{"compound": "Cu-Mg compound Cu9Mg", "space_group": "No. 47", "system": "(001) slab", "method": "an ML model of the study of adsorption in HSE06+D4 (starting from r2SCAN's structures)", "adsorption energy of S by HSE06+D4 [eV]": -1.96}
{"compound": "(21-30) Ho5Si3C surface", "space_group": "No. 193", "method": "ML-RPBE", "adsorption energy of N by RPBE [eV]": -1.43}
{"compound": "magnesium molybdenum nitride Mg3MoN4", "space_group": "No. 31", "system": "(010) slab", "method": "an ML model of the study of adsorption in HSE06 (starting from r2SCAN's structures)", "adsorption energy of H by HSE06 [eV]": -0.08}
{"compound": "Ti4SiN3", "space_group": "P-3m1", "system": "(10-10) surface", "method": "an ML model of the study of adsorption in HSE06+D4 (starting from r2SCAN's structures)", "adsorption energy of H by HSE06+D4 [eV]": -0.34}